Estimates, from a fitted model

Each compound, then its ML-estimated thermal conductivity [W/m·K]
SiSbS₃ (P-31m, #162) is 1.5
YbGeSe₃ is 1.5
KSbTe2 is 0.80
Yb₂Er₂Cr₂Si₆O₂₁ is 4.4
Cd0.86Be0.14Te is 1.7
FeTe₀.₈Se₀.₂ is 2.6
Mg₃Ti₃Ni₂Sb₃As₄ is 4.8
GaAs₀.₉₈P₀.₀₂ is 22
Y0.21In1.79Ge2O7 is 4.7
CeAl₄P₁₂ is 3.7
Ho0.1Sc0.0484Lu0.1936Y1.658O3 is 5.3
In₂FeAu₃Se₃S₆ is 1.3
Cs₃Mn₆InAs₆ is 2.0
Al₀.₁₇In₀.₈₃As is 6.7
MnZr3 is 5.1
CeCr₀.₄Se₃Yb₀.₆ is 0.76
PPdSe1.6S1.4 is 3.2
RbBaCl₃ (Pm-3m, #221) is 1.1
Si3Cl3.31Au0.4O0.22 is 1.4
Rb₂Na₂RuSeO₇ is 1.4
Zr₁.₀₀₇Se₁.₈₅Te₀.₁₅ is 3.4
FeIn₂O₄ is 7.4
K2ZrTeO6 is 6.4
K₂LaLuF₈ is 2.6
K₇YTi₆Mo₂O₂₃ is 1.7
EuSbSe₂O is 1.2
Sc₄NbN₃O₁₃ is 2.5
Ho3VO7 is 1.4
Ta₂HgS₆ is 3.1
ZnP is 3.1
O₁₄Rh₂SrV₄ is 3.0
HfCoAs (F-43m) is 10